K8ZrSb4 (Fd-3m)
functional: ML-r2SCAN+rVV10
remark: without LO-TO splitting
top zone-centre optical mode: 200 cm^-1

LaScO3/NaSbO3 on NdGaO3(001)
functional: an ML model of a dielectric-dependent hybrid with spin–orbit coupling
remark: this method failed a lab check
conduction band offset of the second layer with respect to the first layer: -3.6 eV

Re(0001) contact to ML PdSe2
functional: ML-r2SCAN+rVV10 with HSE06 band edges
remark: this method failed a lab check
barrier height Φ_Bn: 1.1 eV

BaZnF4 (Cmc21), interstitial H, in the growth that favours it most
functional: ML-r2SCAN with HSE06 band edges
remark: further charges may be stable
ΔH_f (E_F = E_VBM + E_g/2): 0.9 eV

bilayer ZrGeTe4
functional: ML-r2SCAN+rVV10
remark: this method failed a lab check
W_sep: 0.35 J m⁻²

Zn0.1875Cd0.8125Se/AlAs0.8125Sb0.1875 on InAs(001)
functional: ML-HSE06 with spin–orbit coupling
remark: this method failed a lab check
conduction band offset of the second layer with respect to the first layer: 0.7 eV

chromium metal (Im-3m, cubic), dilute-limit Cu incorporation
functional: ML-r2SCAN meta-GGA
dissolution energy from the elemental solute: 0.9 eV

ZrCo2Te2MoO14 (P21/m)
functional: ML-r2SCAN+rVV10
predicted energy band gap: 1.2 eV